Rough figures, taken from calculations and perturbed at random

[approximate HSE06 hybrid DFT] monoclinic HfO2 in P21/c, F on O's site next to Y on Hf's site: transition level above valence band (+1/0) = 0.16 eV